Estimates, from a fitted model

For each compound: ML-estimated band gap [electronvolts]; ML-estimated incompressibility [GPa]
Ag3SBr0.2I0.8 = 1.0 43.9
Sr0.95Cd0.05Er2Se4 = 2.3 59
Tl2Hg2.88Zn0.12S4 = 2.0 27.9
Sb2Mo0.92W0.08O6 = 2.2 47.6
Co0.01Ni0.99F2 = 6.0 117
Zn0.99Ba0.01F2 = 8.2 100
Ga2AgBiO4 = 1.7 132
Mg2Nb7HO14 = 0.9 175